Estimates for ideal, clean interfaces

Within ML-r2SCAN+rVV10, Fm-3m PtIn₂ (111) deposited on I4₁/a SrWO₄ (001) (remark: this method failed a lab check: work of separation) is found to have a work of separation of 0.49 J/m². Within ML-r2SCAN+rVV10, Im-3m Li (110) deposited on Pm-3m NbIr₃ (100) is found to have a work of separation of 3.52 J/m². Fd-3m C(100) on Pnna GeAsSe(001) was studied in ML-r2SCAN+rVV10, where its work of separation equals 0.59 J/m². Within ML-r2SCAN+rVV10, P63/mmc Hf(0001) on I4/mmm WSi2(101) is found to have a work of separation of 4.42 J/m². P-6m2 WC(10-10) on Pm-3m YPd3(100) was studied in ML-r2SCAN+rVV10, where its work of separation equals 4 J/m². Within ML-r2SCAN+rVV10, Pmc2₁ ScAlN₂ (010) [wurtzite (10-10)] deposited on Immm K₂PtS₂ (001) is found to have a work of separation of 0.59 J/m². Within ML-r2SCAN+rVV10, P4/mmm TiAl (101) deposited on P-3m1 HfSe₂ (0001) (remark: this method failed a lab check: work of separation) is found to have a work of separation of 0.93 J/m². Pm-3m YAg(100) on C2221 Y3TaO7(010) was studied in ML-r2SCAN+rVV10 (remark: this method failed a lab check: work of separation), where its work of separation equals 1.57 J/m².